A fitted model's guesses (not simulated directly)

ML-r2SCAN run on V3Bi6Te4Se2 in Cm finished: ρ(300 K) = 147 uOhm cm
ML-r²SCAN+rVV10 run on B-terminated Mo2B(001)–Pd(111) interface (remark: this method failed a lab check) finished: interfacial cleavage energy = 4.33 J/m^2